ML estimates.

Calculations on cubic BaSrAgBi [F4̄3m] with ML-r²SCAN+rVV10 yield a crystal binding energy relative to isolated atoms of 3.22 eV atom⁻¹.